# Output of a DFT surrogate (not first-principles results)

We ran ML-r2SCAN+rVV10 on AgPd3Ba2Sb4 in P-4m2 and found that its interband ε2 at 1 eV is 27.2.
When AuEu4C2 in Cmcm is calculated with ML-DFT (r2SCAN), the interband ε2 at 1 eV is 18.4.
When Pt6V2K in Fd-3m is calculated with ML-r2SCAN+U, the interband ε2 at 1 eV is 50.8.
When SrSn2 in Cmcm is calculated with ML-r2SCAN+rVV10, the interband ε2 at 1 eV is 34.6.
We ran ML-DFT (r2SCAN) on AlCu2La in Fm-3m and found that its interband ε2 at 1 eV is 31.4.
We ran ML-DFT (r2SCAN) on AuAg2Ca2 in C2/m and found that its interband ε2 at 1 eV is 28.7.
When BiIn3Se4 in Cmmm is calculated with ML-r2SCAN+rVV10, the interband ε2 at 1 eV is 15.8.
We ran ML-DFT (r2SCAN) on CrCo3N4 in I-42m and found that its interband ε2 at 1 eV is 37.7.
We ran ML-DFT (r2SCAN) on Mo64Zr7Hf in I4/mmm and found that its interband ε2 at 1 eV is 36.8.
When Tl3AgPd4 in P4/mmm is calculated with ML-DFT (r2SCAN), the interband ε2 at 1 eV is 24.8.
We ran ML-DFT (r2SCAN) on Ca6AlIn2Ga9 in Cm and found that its interband ε2 at 1 eV is 33.7.
We ran ML-DFT (r2SCAN) on Pd27Cu4V9Nb2Mg6 in P4/mmm and found that its interband ε2 at 1 eV is 46.9.
We ran ML-DFT (r2SCAN) on Rh3TiGe2 in P6_3/mmc and found that its interband ε2 at 1 eV is 27.8.
When Ca10Y3GaCu6Pt in C2/c is calculated with ML-DFT (r2SCAN), the interband ε2 at 1 eV is 31.7.
We ran ML-DFT (r2SCAN) on Ga12NiLa4 in Im-3m and found that its interband ε2 at 1 eV is 55.9.
We ran ML-DFT (r2SCAN) on IrOsRe2 in P-6m2 and found that its interband ε2 at 1 eV is 22.6.